These calculated values have been blurred a little, so none is exact

zinc-blende ZnSe (F-43m), arsenic hopping between interstitial positions, charge state +1 | approximate DFT-r2SCAN | migration barrier in all three dimensions 0.59 eV
BeO (P63mc), Zr migration by the interstitial mechanism, wurtzite, charge +2 | approximate DFT-HSE06 (remark: If the spin changes on the way, to 2 unpaired electrons, the barrier in r2SCAN could be as low as 1.98 eV) | migration barrier within the (0 0 1) plane 2.02 eV
HfSiO4 (I41/amd), Zn migration by the interstitial mechanism, zircon-type, charge 0 | approximate DFT-HSE06 | [0 0 1] migration barrier 0.44 eV
bixbyite Sc2O3 (Ia-3), germanium hopping between interstitial positions, charge state 0 | approximate DFT-r2SCAN | migration barrier in all three dimensions 1.05 eV
zinc-blende ZnS (F-43m), bromine hopping between interstitial positions, charge state +1 | approximate DFT-HSE06 | migration barrier in all three dimensions 0.6 eV
C54 TiSi2 (Fddd), boron hopping between interstitial positions | approximate DFT-r2SCAN | [1 1 0] migration barrier 1.19 eV
hexagonal BN (P63/mmc), migration of the O(N)–V(N) pair, charge state +2 | approximate DFT-r2SCAN (remark: The guest and the vacancy have formal charges of one sign, so they may repel, and be kept together only by the definition; At the highest saddle the closed shell isn't the lowest electronic state) | migration barrier within the (0 0 1) plane 5.66 eV
InGaZnO4 (P2/m), N migration by the interstitial mechanism, ordered crystalline, charge -1 | approximate DFT-r2SCAN | [0 1 0] migration barrier 1.61 eV
SiC (F-43m), S migration by the vacancy mechanism, 3C, on Si's site, paired with a vacancy of Si, charge 0, unpaired electrons: 2 | approximate DFT-HSE06 | migration barrier in all three dimensions 4.59 eV
monoclinic HfO2 (P21/c), migration of the Sn(Hf)–V(Hf) pair, charge state -4 | approximate DFT-HSE06 | [0 0 1] migration barrier 3.01 eV
hexagonal La2O3 (P-3m1), manganese hopping between interstitial positions, charge state +2, unpaired electrons: 5 | approximate DFT-r2SCAN (remark: The lowest form's or the saddle's largest moves, in the smaller cell and then in HSE06, add up to over 0.8 Å, so HSE06's value is less sure) | migration barrier within the (0 0 1) plane 1.18 eV
orthorhombic Si2N2O (Cmc21), tin hopping between interstitial positions, charge state 0 | approximate DFT-r2SCAN | [0 0 1] migration barrier 1.41 eV
corundum Al2O3 (R-3c), indium hopping between interstitial positions, charge state +3 | approximate DFT-r2SCAN | migration barrier in all three dimensions 3.1 eV
diamond-cubic Si (Fd-3m), manganese hopping between interstitial positions, charge state 0, unpaired electrons: 3 | approximate DFT-r2SCAN (remark: The lowest form's or the saddle's largest moves, in the smaller cell and then in HSE06, add up to over 0.8 Å, so HSE06's value is less sure) | migration barrier in all three dimensions 0.32 eV
zinc-blende GaAs (F-43m), boron hopping between interstitial positions, charge state +1 | approximate DFT-HSE06 | migration barrier in all three dimensions 0.59 eV
zinc-blende ZnTe (F-43m), hafnium hopping between interstitial positions, charge state +2 | approximate DFT-r2SCAN | migration barrier in all three dimensions 0.76 eV
rhombohedral YOF (R-3m), arsenic hopping between interstitial positions, charge state -1 | approximate DFT-r2SCAN (remark: The lowest form's or the saddle's largest moves, in the smaller cell and then in HSE06, add up to over 0.8 Å, so HSE06's value is less sure) | migration barrier in all three dimensions 1.29 eV
CdTe (F-43m), Cr migration by the interstitial mechanism, zinc-blende, charge +1, unpaired electrons: 5 | approximate DFT-r2SCAN (remark: The lowest form's or the saddle's largest moves, in the smaller cell and then in HSE06, add up to over 0.8 Å, so HSE06's value is less sure) | migration barrier in all three dimensions 0.06 eV
tetragonal SnO (P4/nmm), migration of the N(O)–V(O) pair, charge state -1 | approximate DFT-r2SCAN (remark: In r2SCAN, at the highest saddle, a mostly filled level lies 0.15 eV above the host's conduction edge, so with that method's gap the defect may not hold this charge there) | migration barrier within the (0 0 1) plane 1.17 eV
tetragonal SrTiO3 (I4/mcm), manganese hopping between interstitial positions, charge state +3, unpaired electrons: 4 | approximate DFT-r2SCAN | migration barrier in all three dimensions 1.62 eV
α-quartz SiO2 (P3221), phosphorus hopping between interstitial positions, charge state +1 | approximate DFT-r2SCAN (remark: The lowest form's or the saddle's largest moves, in the smaller cell and then in HSE06, add up to over 0.8 Å, so HSE06's value is less sure) | [0 0 1] migration barrier 1.06 eV
zinc-blende InP (F-43m), migration of the Ge(In)–V(In) pair, charge state -2 | approximate DFT-r2SCAN | migration barrier in all three dimensions 3.16 eV
Ga2O3 (C2/m), N migration by the interstitial mechanism, β-phase, charge +1, unpaired electrons: 2 | approximate DFT-r2SCAN (remark: If the spin changes on the way, to 0 unpaired electrons, the barrier in r2SCAN could be as low as 1.16 eV, or lower if opposite spins part; If the spin changes on the way, to 0 unpaired electrons, the barrier in HSE06 could be as low as 1.17 eV, or lower if opposite spins part; In r2SCAN, in the smaller cell, this record's own spin lies at only 1.11 eV at the highest saddle of the path with 0 unpaired electrons) | [0 1 0] migration barrier 1.85 eV
fcc Cu (Fm-3m), hydrogen hopping between interstitial positions | approximate DFT-r2SCAN | migration barrier in all three dimensions 0.31 eV
CaF2 (Fm-3m), Ga migration by the vacancy mechanism, fluorite-type, on Ca's site, paired with a vacancy of Ca, charge -1 | approximate DFT-r2SCAN | migration barrier in all three dimensions 1.7 eV
ordered zinc-blende Si0.5Ge0.5 (F-43m), beryllium hopping between interstitial positions, charge state +2 | approximate DFT-r2SCAN | migration barrier in all three dimensions 0.16 eV
wurtzite GaN (P63mc), beryllium hopping between interstitial positions, charge state +2 | approximate DFT-r2SCAN | migration barrier within the (0 0 1) plane 0.52 eV
rhombohedral LaAlO3 (R-3c), zinc hopping between interstitial positions, charge state +2 | approximate DFT-HSE06 | migration barrier in all three dimensions 0.8 eV
ordered zinc-blende In0.5Ga0.5As (P-4m2), hydrogen hopping between interstitial positions, charge state +1 | approximate DFT-HSE06 | [0 1 0] migration barrier 0.65 eV
bixbyite In2O3 (Ia-3), migration of the Sc(In)–V(In) pair, charge state -3 | approximate DFT-HSE06 | migration barrier in all three dimensions 2.66 eV
BAs (F-43m), Sn migration by the interstitial mechanism, zinc-blende, charge +2 | approximate DFT-HSE06 (remark: r2SCAN's barrier changed by +1.13 eV from the smaller supercell to the larger, so it may not be converged in the cell's size; In r2SCAN the search met a form with two or more host atoms on other elements' sites, 2.9 eV under the path's top) | migration barrier in all three dimensions 2.91 eV
rock-salt MgO (Fm-3m), migration of the Li(Mg)–V(Mg) pair, charge state -3 | approximate DFT-HSE06 (remark: The guest and the vacancy have formal charges of one sign, so they may repel, and be kept together only by the definition) | migration barrier in all three dimensions 1.14 eV